Surrogate-model predictions for known or invented materials (not first-principles results).

At the ML-r²SCAN level, CaCu₂Ga (No. 194) shows a resistivity ρ at 300 K of 12.0 μΩ·cm.
At the ML-r²SCAN level, diamond (111) with a ZrH overlayer shows an interfacial energy of 2.16 J/m².
At the ML-r²SCAN+rVV10 level, Al₂Si₂O₇ (No. 12) shows a total (electronic + ionic) dielectric constant of 8.3.
According to ML-r²SCAN with HSE06 band edges, ZnO (101̄0) with a RhPb₂ overlayer (remark: this method failed a lab check) has a barrier height ΦBn of 0.02 eV.
According to ML-r²SCAN+rVV10, MgAg (110) (Pm3̄m) on a CaMg₂Bi₂ (0001) (P3̄m1) substrate (remark: this method failed a lab check) has a separation work of 1.00 J/m².
According to ML-r²SCAN+rVV10, LaGaO₂ (No. 72) has an estimated band gap Eg of 0.00 eV.
According to ML-r²SCAN, quasi-harmonic to first order, HfGeH (No. 12) has a mean linear thermal expansion coefficient at 300 K from r2SCAN of 8.5 ppm/K.
At the ML-r²SCAN+rVV10 with HSE06 band edges level, Au (111)/LiF (110) shows a barrier height ΦBn of 6.57 eV.
At the ML-r²SCAN level, Bi4V2O11 (P1) shows a total (electronic + ionic) dielectric constant of 36.0.
According to ML-r²SCAN+rVV10, Rb₃RhCl₆ (No. 4) has a shear modulus G of 7.6 GPa.
According to an ML model of a dielectric-dependent hybrid + spin-orbit coupling, the Ca₀.₅Pb₀.₅Zr₀.₅Hf₀.₅O₃/Ba₀.₅Ca₀.₅HfO₃ heterojunction, (001) orientation, at the in-plane lattice constant of SrSnO₃ (remark: this method failed a lab check) has a valence band step from Ba₀.₅Ca₀.₅HfO₃ to Ca₀.₅Pb₀.₅Zr₀.₅Hf₀.₅O₃ of 1.52 eV.
According to ML-HSE, the (101) surface of Na2YBiS4 (P2/m) (from the bulk band edges) has a valence band maximum below the vacuum level of 5.36 eV.
At the ML-r²SCAN+rVV10 level, a-In₀.₇₉Zn₀.₁₈W₀.₀₃O₁.₄₅₅ (remark: a learned potential made the glass) shows a Young's modulus E of 105 GPa.
At the ML-r²SCAN+U level, MgVO₃ (No. 63) shows an orientation-averaged linear expansion coefficient α(300 K) of 1.2 ppm/K.
At the ML-GW (G₀W₀@HSE06) level, Cs₂Ce₂PaSe₆ (No. 8) shows an estimated band gap Eg of 2.17 eV.
According to ML-r²SCAN, ordered SrZr₀.₁₂₅Ti₀.₈₇₅O₃(1 0 0) (No. 107) has a surface energy per unit area of 1.24 J/m².
At the ML-r²SCAN+rVV10 with HSE06 band edges level, the monolayer WSSe (S side down)/Zn (0001) interface (remark: this method failed a lab check) shows a barrier height ΦBn of 0.37 eV.
According to ML-r²SCAN, the Mg–Si antisite pair in MgSiAs₂ (magnesium silicon arsenide) (No. 122) (charge: 0) has a close anti-site pair energy of 1.72 eV.
According to ML-r²SCAN, Sr₆GePb₂O₉(1 0 0) (No. 5) has a valence band maximum below the vacuum level of 3.49 eV.
According to ML-r²SCAN, Tl₂BeO₄ (No. 70) has a shear modulus G of 41.7 GPa.
At the ML-r²SCAN+rVV10 level, a-TiSiYOxNy (Ti:Si:Y = 43:34:23, O:N = 67:33) (remark: a learned potential made the glass) shows a Young's modulus E of 130 GPa.
According to ML-r²SCAN, a neutral O-site vacancy in ScNbO₄ (scandium niobate) (No. 30) (O-rich) has an energy of formation of 6.29 eV.
According to ML-DD-RSH-CAM, a F-on-Se substitution in WSe₂ (tungsten diselenide) (No. 194) (remark: further charges may be stable) has a (0/-1) level relative to the valence band maximum of 1.42 eV.
At the ML-r²SCAN+rVV10 with HSE06 band edges level, a Nd-on-Ba substitution in BaAu₂SnSe₄ (No. 89) (in the growth that favours it most) (remark: further charges may be stable) shows a formation energy with the Fermi level at midgap of 1.16 eV.
According to ML-r²SCAN, PdZnIn (No. 63) has an orientation-averaged linear expansion coefficient α(300 K) of 17.4 ppm/K.
At the ML-GGA-PBEsol level, PdRh4Si2 (R-3m) shows a resistivity ρ at 300 K of 7.8 μΩ·cm.
According to ML-r²SCAN, PdS (palladium sulfide) (No. 131) has a B0 of 114 GPa.
At the ML-r²SCAN level, Sr₄LaMg₅ (No. 123) shows a B0 of 22.6 GPa.
According to ML-r²SCAN, As₂CeO₇ (No. 166) has an effective mass of electrons of 43 m_0.
At the ML-HSE level, Dy4Sc2Zn3Si6 (P-3) (remark: 4f levels left out) shows an estimated band gap Eg of 0.00 eV.
According to ML-r²SCAN, Rb₆Mo₄NO₇F₁₉ (No. 63) has a high-frequency dielectric constant ε∞ (r2SCAN) of 2.24.
At the ML-HSE level, Co₅Ni₁₀Te₁₆Se₈ (No. 6) shows an estimated band gap Eg of 0.00 eV.